# Values estimated by a neural network

[ML-HSE] Zn2Sn3B10Pb6O29 [Cmmm]: predicted band gap E_g = 4.18 eV
[an ML model of the study of a defect (r2SCAN, against HSE06's band edges)] AlKSi [P6_3/mmc], interstitial Na (remark: further charges may be stable): defect formation energy at mid-gap under the most favorable growth conditions = 0.93 eV
[ML-r²SCAN] Rh2CaB2 [I4/mmm]: mean linear CTE at 300 K = 8.4 ppm/°C
[ML-r2SCAN+rVV10] LaPoCl [P4/nmm]: electron effective mass m* = 0.39 m_0
[ML-r2SCAN+rVV10 with HSE06 band edges] Ag(100)–monolayer SnSe2 interface (remark: this method failed a lab check): electron injection barrier = 0.01 eV
[ML-r²SCAN] As2Fe3Si5 [Ibam]: formation enthalpy = -0.12 eV/atom
[ML-r²SCAN] Rb2MoSe2O8 [R-3m]: bulk modulus B = 30.9 GPa
[ML-r2SCAN with HSE06 band edges] SrGe contact on 6H-SiC(000-1) (remark: this method failed a lab check): electron injection barrier = 2.28 eV